Approximate values from a learned model for materials that may not exist

rhombohedral Rb3Na3Bi2O8 in #161 (at 300 K) was studied in ML-r2SCAN, where its κL (isotopically pure) equals 0.9 W/(m K).

Within ML-r²SCAN with HSE06 band edges, ZnO(0001) contacted by Er3Si5 (remark: this method failed a lab check; 4f levels left out) is found to have an Ec − EF at the interface of -0.6 eV.

Within an ML model of a learned potential, amorphous silicon yttrium titanium oxide (Y/(Si+Y+Ti) = 0.23, Ti/(Si+Y+Ti) = 0.08) is found to have a ρ of 2.9 g/cm3.

The (001) surface plane of orthorhombic Au3SiBi in #74 was studied in ML-RPBE, where its sulfur adsorption energy calculated with the RPBE functional equals -0.2 eV.

Rb4Lu3ScSe8 in Cm was studied in ML-r²SCAN+rVV10, where its formation energy from the elements equals -1.9 eV atom⁻¹.

Within ML-r²SCAN+rVV10 with HSE06 band edges, Cr(110) on SiC(10−10) (4H structure) is found to have an Ec − EF at the interface of 1.5 eV.

Within ML-r2SCAN, Mo3S4 on InAlAs2(001) is found to have an energy per unit interface area of 0.6 J m⁻².

The (015) surface plane of orthorhombic Ni5GaAs2 in #71 was studied in an ML model of the study of adsorption in HSE06 (starting from r²SCAN's structures), where its E_ads of CO (HSE06) equals -1.7 eV.

Within ML-r²SCAN+rVV10, amorphous Si0.5N0.5:H (16 at.% H, 2.403 g/cm3) (remark: a learned potential made the glass) is found to have a formation energy of -0.7 eV atom⁻¹.

hexagonal Sr3CoN3 in #176 was studied in ML-r2SCAN, where its optical dielectric constant equals 7.5.

Within ML-r2SCAN, the (10-10) surface plane of trigonal Al3SiCN3 in #156 is found to have a surface energy of 2.6 J m⁻².

Within ML-GW (G0W0@r²SCAN), orthorhombic Ho5H2Se5Cl3O15 in #62 (remark: 4f levels left out) is found to have a predicted band gap of 6.6 eV.